# Neural-network predictions for real and hypothetical materials

ML-DFT (r2SCAN) run on Pt₇Rh₂Ga [No. 139] finished: reflectance (650 nm) = 72 %
ML-DFT (r2SCAN) run on Rh₅IrIn₆ [No. 65] finished: reflectance (633 nm) = 49 %